Machine-learning estimates, not calculations

## Ti2N(111)/LiPd(0001) interface
ML-estimated r2SCAN+rVV10 results
W_sep: 3.7 J/m2

## ZnIn2Se4(001)/FeP2(101) interface
ML-estimated r2SCAN+rVV10 results
W_sep: 1.17 J/m2

## TiAl-terminated Ti3AlN(111) (antiperovskite structure)/Ni(001) interface
ML-estimated r2SCAN+rVV10 results
remark: this method has passed no lab check, and failed one on pairs that react
W_sep: 5.14 J/m2

## LiZn(110)/BaPbO3(121) interface
ML-estimated r2SCAN+rVV10 results
remark: this method failed a lab check: work of separation
W_sep: 3.4 J/m2

## Mg3NF3(100)/BaHCl(101) interface
ML-estimated r2SCAN+rVV10 results
W_sep: 0.85 J/m2

## TaS2(0001)/ZnSe(110) interface
ML-estimated r2SCAN+rVV10 results
remark: this method failed a lab check: work of separation
W_sep: 0.25 J/m2

## Im-3m K(100) on Cmcm TiSi2(010)
ML-estimated r2SCAN+rVV10 results
W_sep: 1.02 J/m2

## Y4C5(110)/BaTe(100) interface
ML-estimated r2SCAN+rVV10 results
remark: this method failed a lab check: work of separation
W_sep: 0.79 J/m2

## HfW2(100)/CaSb2O6(10-12) interface
ML-estimated r2SCAN+rVV10 results
remark: this method failed a lab check: work of separation
W_sep: 4.16 J/m2

## F-43m ZnS(110) on F-43m TbNiSb(100)
ML-estimated r2SCAN+rVV10 results
W_sep: 1.02 J/m2

## V(110)/La2O2Te(102) interface
ML-estimated r2SCAN+rVV10 results
remark: this method failed a lab check: work of separation
W_sep: 1.55 J/m2

## I41/amd Mo2N(101) on Cmcm YGe(001)
ML-estimated r2SCAN+rVV10 results
W_sep: 3.12 J/m2